Machine-learning estimates, not calculations

AlTi4N3(0001) (P6_3/mmc)/PbS(100) (Fm-3m) stack | ML-estimated r2SCAN+rVV10 (remark: this method failed a lab check: work of separation) | work of separation: 3.5 J/m²
TiGa3(001) (I4/mmm)/Li3PO4(101) (Pnma) stack | ML-estimated r2SCAN+rVV10 (remark: this method failed a lab check: work of separation) | work of separation: 0.63 J/m²
TiO(201) (C2/m)/LaZn5(10-10) (P6/mmm) stack | ML-estimated r2SCAN+rVV10 | work of separation: 2.18 J/m²
SrBiO3(10-1) (P2_1/c)/GeO2(110) (P4_2/mnm) stack | ML-estimated r2SCAN+rVV10 | work of separation: 2.02 J/m²